* cubic NbCaPdCu in F-43m: ML-r2SCAN meta-GGA R at the reflectance dip 41.2 %
* monoclinic Sc8B3SeS4 in Cm: ML-r2SCAN meta-GGA R at the reflectance dip 30.7 %
* Hf4TiMo in C2/m: ML-r2SCAN meta-GGA R at the reflectance dip 46.3 %
* monoclinic Sc5S2Ga5 in C2/m: ML-r2SCAN meta-GGA R at the reflectance dip 44.7 %
* tetragonal La2NiGe2 in P4/mbm: ML-r2SCAN meta-GGA R at the reflectance dip 45.6 %
* tetragonal TaCo2Ga4 in I4/mmm: ML-r2SCAN meta-GGA R at the reflectance dip 42.2 %
* trigonal Ag5Au2Zn in P-31m: ML-r2SCAN meta-GGA R at the reflectance dip 49.2 %
* monoclinic Ca4RhPtAu2 in P2/m: ML-r2SCAN meta-GGA R at the reflectance dip 51.0 %
* MgTiCoAu in F-43m: ML-r2SCAN meta-GGA R at the reflectance dip 48.4 %
* orthorhombic BaLa2Si6 in Immm: ML-r2SCAN meta-GGA R at the reflectance dip 41.6 %
* Ba4LaCuPt8 in Cm: ML-r2SCAN meta-GGA R at the reflectance dip 42.2 %
* tetragonal Y3Cr8Sn2Se25 in I-42m: ML-r2SCAN+rVV10 R at the reflectance dip 30.4 %
* orthorhombic BaSc2Ga in Pmmn: ML-r2SCAN meta-GGA R at the reflectance dip 42.6 %
* tetragonal Ca2Pd4Au3Sb in P-4m2: ML-r2SCAN+rVV10 R at the reflectance dip 45.5 %
* tetragonal MgAl2Zr in P4mm: ML-r2SCAN meta-GGA R at the reflectance dip 52.2 %
* orthorhombic La8Co3Si12Ru in Cmmm: ML-r2SCAN meta-GGA R at the reflectance dip 44.3 %